Estimates, from a fitted model

Columns: ML-estimated fundamental gap [eV]; ML-estimated ε_∞; ML-estimated rigidity modulus [GPa]; ML-estimated formation enthalpy [eV/atom]; ML-estimated bulk modulus [GPa]
Tl2ZnGeTe4: 0.74 12.5 11.6 -0.32 22.9
Na7Au5Se6 (Pbcn): 1.9 5.7 10.4 -0.73 26.0
ScRhO3: 2.0 7.0 88 -2.42 212
Y3.9La0.1InBiS9: 1.8 7.3 30.8 -1.72 67
Cd0.97Hg0.03Se: 1.6 6.3 15.6 -0.71 52
SbSeF: 2.0 7.2 13.6 -1.14 27.2
Rb2TlTe2SI7: 1.6 5.8 5.9 -0.63 12.7
Na0.97Li0.03FeW2O8: 2.3 4.40 42.8 -2.11 89
SrCuAs1.99V0.01O7: 3.0 3.12 32.3 -1.82 62
Ta0.4Hf0.5N0.5O1.6: 2.5 5.4 98 -2.88 204
GePb1.2Zn0.8S4: 2.2 7.1 19.4 -0.60 37.1
Cu3NaSi2Se6: 2.3 6.6 21.3 -0.55 60
Sr4AgClO4: 3.4 3.54 32.9 -2.64 69
BiTe0.3O0.7Br: 1.3 8.1 17.8 -0.96 36.8
Nb2Cs2P1.75V5.25HO24: 2.5 3.87 27.9 -2.47 47.5
AgYSnS4: 1.6 6.5 21.9 -1.12 64
WSe0.08S1.92: 2.0 11.2 42.5 -0.88 58
CsScAg4Se4: 1.3 7.1 15.5 -0.81 40.8
Ca3Na2SiAs4: 1.6 7.6 24.6 -0.94 43.5
CoTe2O5: 3.4 4.28 22.7 -1.19 41.1
Cu2PbBSe4: 1.5 9.5 20.5 -0.28 54
Al1.2Ga0.8O3: 6.7 3.22 123 -3.00 221
Rb4SnBr6: 3.5 2.94 5.9 -1.67 11.3
LiSr1.95Ca0.05ReO6: 2.5 4.67 49.4 -2.55 102